Crystal  Space group  Case  Method  Remark  Result
Li₂P₄Sr₃Zn₂  P-3m1  (01-13) slab, from the bulk band edges  ML-HSE06  -  ionization potential 3.50 eV
LaYO₃/K₀.₅Ag₀.₅Ta₀.₇₅Nb₀.₂₅O₃ heterostructure on LaSc₀.₂₅In₀.₇₅O₃(001)  -  -  an ML model of a dielectric-dependent hybrid + SOC  this method failed a lab check  Ec(K₀.₅Ag₀.₅Ta₀.₇₅Nb₀.₂₅O₃) - Ec(LaYO₃) -3.31 eV
Te4Se7  P-42m  (001) surface  ML-r2SCAN+rVV10  -  work function Φ 5.02 eV
Ni (110) contact to ML GeSe  -  -  ML-r2SCAN+rVV10 with HSE06 band edges  this method failed a lab check  electron injection barrier 0.96 eV
Au₁₃Co₃  Amm2  -  ML-r2SCAN  -  bulk modulus B0 150 GPa
Ca2TlGa2  Pnma  -  ML-r2SCAN  -  estimated energy gap 0.00 eV
AgPt₃Ti₂  Pma2  -  ML-r2SCAN  -  estimated energy gap 0.00 eV
CuSn₂  P4/mmm  Cu and Sn on each other's sites, charge: 0  ML-r2SCAN  -  defect formation energy E_form of a closely spaced antisite pair 1.18 eV
Ni2IrSi6  Immm  (010) surface  an ML model of the study of adsorption in HSE06 (starting from r2SCAN+rVV10's structures)  -  oxygen adsorption energy calculated with the HSE06 hybrid functional -0.23 eV
LaPdPtSb₂  P4/nmm  -  ML-r2SCAN  -  estimated energy gap 0.00 eV
P-3m1 Sc2C(01-11) on P4/nmm SrTiN2(001)  -  -  ML-r2SCAN+rVV10 with HSE06 band edges  this method failed a lab check  electron injection barrier -0.10 eV
Se₉V₂  P-1  F substitutional on Se  ML-HSE06  further charges may be stable  acceptor ionization energy (0/1-) 0.70 eV
β-AlGaO₃/β-Al₀.₅In₀.₅GaO₃ heterostructure on β-Al₁.₂₅Ga₀.₇₅O₃(010)  -  -  an ML model of a dielectric-dependent hybrid + SOC  this method failed a lab check  Ec(β-Al₀.₅In₀.₅GaO₃) - Ec(β-AlGaO₃) -1.39 eV
Pt5AsSe3  P21  (30-2) surface  an ML model of the study of adsorption in HSE06+D4 (starting from r2SCAN's structures)  -  HSE06+D4 adsorption energy of hydrogen -0.47 eV
Cd₂Cu₄GeSi₂Te₁₀  Cmc2₁  (100) slab, from the bulk band edges  ML-HSE06  -  ionization potential 5.09 eV
AuF₆Sr  P-1  -  ML-r2SCAN  -  conduction-band effective mass 11.9 m₀
Cs₄F₁₃GeNi₃  P-42c  -  ML-HSE06  -  estimated energy gap 2.03 eV
F₄N₂Sc₃Sr₂  P6₃/mmc  -  ML-r2SCAN  -  free-carrier plasma frequency 2.90 eV
Fm-3m Rb2TeCl6(111) on R-3m NiBr2(0001)  -  -  ML-r2SCAN+rVV10  this method failed a lab check  interfacial work of separation 0.21 J/m^2
Br₁₀CdHgPb₂Tl₂  P2₁/c  -  ML-r2SCAN  -  bulk modulus B0 16.0 GPa
C₇H₄Cu₂N₆  P2₁2₁2₁  (011) slab, from the bulk band edges  ML-HSE06  -  ionization potential 6.02 eV
Al₃₁O₄₈Te  R3  -  ML-PBE0  -  heat of formation -3.04 eV per atom
Ir2Si on β-Ga2O3(010)  -  -  ML-r2SCAN with HSE06 band edges  this method failed a lab check  electron injection barrier 0.53 eV
GaLuO₄Zn  R3m  (11-20) slab  ML-RPBE  -  RPBE adsorption energy of C 4.42 eV
Mg₅Ga₂/SiGe (110)  -  -  ML-r2SCAN with HSE06 band edges  this method failed a lab check  electron injection barrier 0.69 eV
Ga₃Rh₂RuTi  P-6c2  -  ML-r2SCAN  -  free-carrier plasma frequency 3.65 eV
O₇TiW₂  P2₁/c  -  ML-r2SCAN+U  -  heat of formation -2.46 eV per atom
BFMg₂O₃  Pnma  Ga substitutional on B, in the growth limit that most favours this defect  ML-r2SCAN with HSE06 band edges  further charges may be stable  formation energy for EF in the middle of the band gap 1.93 eV
Al₃P₂Sb  I-4m2  -  ML-r2SCAN  -  effective mass of a hole (m*h) 0.47 m₀
SrSnO₃ (001) with a Ru (0001) overlayer  -  -  ML-r2SCAN+rVV10 with HSE06 band edges  -  electron injection barrier 0.33 eV
C₃KN₃O₄  P2₁/m  Sr substitutional on K  ML-HSE06  further charges may be stable  acceptor ionization energy (0/1-) 2.10 eV
Ir₂RhY₃  P4/mmm  -  ML-r2SCAN  -  shear modulus μ 42.1 GPa